Q: What does an ML model of a dielectric-dependent hybrid + spin-orbit coupling give for the La0.5Bi0.5Al0.75Sc0.25O3/LaAlO3 heterojunction (substrate: LaAlO3(001)) (remark: this method failed a lab check)?
A: The valence band offset ΔEv (positive if lower in LaAlO3) is 0.54 eV.

Task: estimate the ML model of a dielectric-dependent hybrid + spin-orbit coupling result for the β-Al0.75In0.5Ga0.75O3/β-Al0.25Ga1.75O3 heterojunction (substrate: β-Al1.25In0.25Ga0.5O3(001)) (remark: this method failed a lab check).
Answer: conduction band offset ΔEc (positive if lower in β-Al0.75In0.5Ga0.75O3) 0.21 eV